| Crystal | Symmetry | Functional | R at λ = 633 nm [%] |
|---|---|---|---|
| tetragonal Hf5Zr5Se8S2 | I4/m | ML-r2SCAN+rVV10 | 52.1 |
| rhombohedral CaYTe2 | R-3m | ML-r2SCAN+rVV10 | 10.0 |
| monoclinic Hf3Ni3GeAs2 | C2 | ML-r2SCAN | 46.3 |
| tetragonal La2Ag3ZnAl4 | P-4m2 | ML-r2SCAN | 53.2 |
| monoclinic Hf2Pd3Ta2 | C2/m | ML-r2SCAN | 56.2 |
| trigonal Mn8NbBPt7 | P3m1 | ML-r2SCAN | 56.6 |
| cubic Y6Zn23C | Fm-3m | ML-r2SCAN | 58.9 |
| orthorhombic Nd2GaP3 | Pnma | ML-r2SCAN | 38.9 |
| monoclinic Hf3PtGa3 | C2/m | ML-r2SCAN | 49.4 |
| trigonal Al7Ga21Bi6P18 | P3m1 | ML-r2SCAN | 37.7 |
| trigonal Mg2Ga19Mo6 | P-31m | ML-r2SCAN | 49.0 |
| SiS | Fm-3m | ML-r2SCAN+rVV10 | 56.5 |
| Rb4Mg6C3I2Br3 | P21/m | ML-r2SCAN+rVV10 | 11.5 |
| Fe2Rh2In | P4/mbm | ML-r2SCAN | 57.6 |
| tetragonal Mg3AgAu2 | P4/mmm | ML-r2SCAN | 84.1 |
| tetragonal Cu2AuReSe4 | I-42m | ML-r2SCAN | 37.1 |
| tetragonal Mg2Ir3PtSb4 | P-4m2 | ML-r2SCAN | 48.4 |
| orthorhombic Zn3Ga2AuN2 | Cmcm | ML-r2SCAN+rVV10 | 40.2 |
| Ti5Be3NiAg | I4mm | ML-r2SCAN | 57.4 |
| HfPTe | Immm | ML-r2SCAN+rVV10 | 37.8 |
| MnV7Cr5Ga5Ir | Pmmm | ML-r2SCAN | 53.6 |
| orthorhombic YCo2CS | Pmm2 | ML-r2SCAN | 47.9 |
| La5Ru2Sn | I4/mcm | ML-r2SCAN | 57.0 |
| orthorhombic Al3Ru2Si6 | Cmmm | ML-r2SCAN | 48.7 |